Approximate values from a learned model (not first-principles results)

Calculations on Pt4AlSi (space group P4/mmm) with ML-DFT-r2SCAN yield a plasma frequency of 6.88 eV.

Calculations on a film of BaNb4O6 (001) on RuIn3 (101) with ML-r²SCAN+rVV10 with HSE06 band edges (remark: this method failed a lab check) yield an electron barrier of 0.19 eV.